bilayer Zr3Br8 / ML-r2SCAN+rVV10 (remark: this method failed a lab check) / work of adhesion 0.225 J m⁻²